Estimated by a model fitted to DFT

## 4H-carborundum, iodine–boron defect pair (I(Si)–B(C))
estimated hybrid DFT (HSE06) results
pair binding energy (energy cost of separating the pair) for Fermi level at the valence band maximum: 1.91 eV

## o-hafnium(IV) oxide (Pca2_1, orthorhombic), iron–lithium defect pair (Fe(i)–Li(Hf))
surrogate hybrid DFT (HSE06) results
pair binding energy (energy cost of separating the pair) for neutral defects: 7.06 eV

## Si2N2O (Cmc21), As on Si's site next to interstitial H
ML-predicted hybrid DFT (HSE06) results
remark: shallow levels aren't counted
E(0/+2) - E_VBM: 2.22 eV

## rhombohedral LaAlO3 (R-3c), Si on Al's site next to interstitial Cu
ML-estimated hybrid DFT (HSE06) results
remark: shallow levels aren't counted
E(+2/+3) - E_VBM: 2.07 eV

## diamond (carbon), phosphorus–chromium defect pair (P(C)–Cr(C))
ML-estimated hybrid DFT (HSE06) results
pair binding energy (energy cost of separating the pair) for neutral defects: 0.76 eV

## α-aluminum(III) oxide, lithium–cadmium defect pair (Li(i)–Cd(Al))
ML-predicted hybrid DFT (HSE06) results
pair binding energy (energy cost of separating the pair) for Cd(Al)^{-1} + Li(i)^{+1} → (Cd(Al)-Li(i))^{0}: 0.64 eV

## anatase titanium(IV) oxide, migration of the ruthenium interstitial, singly positive
estimated DFT (r2SCAN) results
migration barrier: 1.41 eV

## CuAu-I ordered As2GaIn, strontium–sodium defect pair (Sr(Ga)–Na(In)), chemically ordered alloy
ML-predicted hybrid DFT (HSE06) results
pair binding energy (energy cost of separating the pair) for Na(In)^{-1} + Sr(Ga)^{-1} → (Na(In)-Sr(Ga))^{-2}: 0.04 eV